Estimates, from a fitted model

Columns: ML-estimated thermal conductivity [W/(m K)]; ML-estimated bulk modulus [GPa]
K2Zr(GaO3)2, 3.30 93
Cd0.07Zn0.93Te, 5.6 49.4
Al6Pb2O13, 5.3 175
Rb2HCl3, 0.88 15.7
R-3m Cu1.8S0.9O0.1, 1.17 83
LaPdSeO, 3.14 88
Ni3Ti3Sb4, 4.58 121
Ba0.8Sr0.2CeO3, 2.74 108
CaCu1.86Hf0.1P1.9, 18.4 88
Pbcm La0.4Fe0.6Cu0.4Te2, 1.43 47.3
Cd0.06Mn0.94Se, 3.03 50.1
As0.85Mn0.15, 3.95 55
Bi2Ti6Co, 9.0 113
YbMg2Sb0.2O1.8, 2.26 96
Li2SeO3, 2.01 40.1
CsTe6Sb4, 0.66 27.9
Tb6FeAs2, 1.48 66
Sb1.76Cr0.24Te3, 0.93 36.4
Cu2.31Sb1.69, 26.2 81
K6CrBi4I15Cl6, 0.301 13.6
C2/c RbAsS2, 1.24 14.2
Al0.25Ga0.75P, 30.0 87
AlO, 22.5 127
CuN4S4Sb2, 2.62 21.5
CsFe2I2Br3, 0.68 13.2
CeOBiSe2, 0.82 71
K2ZrTeO6, 6.4 149
Zr2Ni12As7, 2.21 169
Fe3Se4P6H12O30, 1.69 44.5
Tb4(P2S6)3, 1.62 36.4
I4/mcm RbAgI2, 0.339 14.5
LiAlS2, 10.4 50